# Machine-learning estimates (not first-principles results)

## AlCoMg2N2 [Pmmm, orthorhombic]
ML-HSE06 results
estimated energy band gap: 0.15 eV

## O9Se2V2 [P2_1/c, monoclinic], C_O defect, in the growth that favours it most
ML-r²SCAN+rVV10 with HSE06 band edges results
remark: further charges may be stable
defect formation energy at mid-gap: 4.39 eV

## C3Sc4 [I-43d, cubic]
ML-r2SCAN results
average linear thermal expansion coefficient at 300 K: 8.9 10⁻⁶/K

## melt-quenched amorphous germanium-tellurium-selenium (49 at.% Ge, 40 at.% Te and 11 at.% Se)
ML-r²SCAN+D3 results
remark: a learned potential made the glass
formation energy E_f: 0.02 eV/atom

## AuIS [Pca2_1, orthorhombic]
ML-r²SCAN+rVV10 results
hole eff. mass: 1.23 m₀

## YFe3P2 [C2/m]
ML-r2SCAN results
E_f: -0.72 eV/atom

## BaNb6Co2P12 [P4/m], (100) surface
ML-r2SCAN results
surface energy σ: 1.09 J/m^2

## melt-quenched amorphous Hf-doped Ta2O5 (4 cation % Hf)
ML-r2SCAN results
remark: a learned potential made the glass
low-frequency dielectric constant: 19.2